Y2Mg3Al (space group R-3m), (0001) surface | an ML model of the study of adsorption in HSE06 (starting from r2SCAN's structures) | adsorption energy of O by HSE06 -2.63 eV
monoclinic Li2MgAl2S5 (space group P2_1/c, No. 14) | ML-r²SCAN | bulk modulus 41.9 GPa
triclinic Ba35Mg28Zr3In7Pt5 (space group P1, No. 1) | ML-r2SCAN, quasi-harmonic to first order | mean linear thermal expansion at 300 K by r2SCAN 18.1 10⁻⁶/K
rhombohedral MnIn4Ni2Te2 (space group R-3m, No. 166) | ML-r²SCAN | plasma frequency 3.08 eV
orthorhombic Ir2HfGa (space group Cmcm, No. 63) | ML-r²SCAN | phonon-limited resistivity at 300 K 26.3 μΩ cm
ScHf3(CN2)3N3 (space group P21) | ML-r2SCAN+rVV10 (remark: without LO-TO splitting) | top optical phonon 2174 cm-1
glassy Ni38Co6B56 | ML-r²SCAN (remark: a learned potential made the glass) | density 6.77 g/cm³
tetragonal ScPt4Al (space group I4/mmm, No. 139) | ML-r²SCAN | phonon-limited resistivity at 300 K 10.6 μΩ cm
single-layer SnO/PtTe | ML-r2SCAN+rVV10 | unrelaxed work of separation 0.28 J/m²
orthorhombic Y2Ge3N6 (space group Fdd2, No. 43) | ML-r2SCAN and HSE06 | electronic permittivity 5.28
Ca (space group Im-3m), dilute W solute | ML-r²SCAN | heat of solution from its element 2.30 eV
hexagonal Dy4C2TeBrCl (space group P6_3mc, No. 186) | ML-r²SCAN | energy of formation -1.44 eV/atom
amorphous Al2O3 with a Mn3Ir metal gate | ML-r²SCAN (remark: a learned potential made the glass) | unrelaxed work of separation 1.96 J/m²
triclinic Gd8AgGa7O24 (space group P1, No. 1) | ML-HSE06 | electronic permittivity 4.91
monoclinic InGaB14As16 (space group Cm, No. 8) | ML-r2SCAN+rVV10 | estimated band gap 0.89 eV
LiGe6Te (space group I4/mmm), (114) surface | ML-RPBE | adsorption energy of N by RPBE 0.69 eV
Mg3Cu20B6 (space group Fm-3m), neutral B vacancy, B-rich | ML-r²SCAN | defect formation energy 0.99 eV
rhombohedral Cs2LiFe3F12 (space group R-3m, No. 166) | ML-r2SCAN+U | energy of formation -2.85 eV/atom
triclinic Se10H9ClO6 (space group P-1, No. 2) | ML-r2SCAN+rVV10 | energy of formation -0.51 eV/atom
tetragonal Pd3Ag3Au2 (space group I4mm, No. 107) | ML-r²SCAN | phonon-limited resistivity at 300 K 3.50 μΩ cm
2L-Ga2CCl2 | ML-r2SCAN+rVV10 (remark: this method failed a lab check) | work of separation 0.222 J/m²
orthorhombic NaBaSi (space group Cmcm, No. 63) | ML-r²SCAN | plasma frequency 2.33 eV
tetragonal ordered BeS0.75Se0.25 (space group P-4m2, No. 115), (114) facet | ML-r²SCAN | ionization energy 6.43 eV
I-42d AgAlS2(101) on P21/c SrBiO3(010) | ML-r2SCAN+rVV10 (remark: this method failed a lab check) | work of separation 1.54 J/m²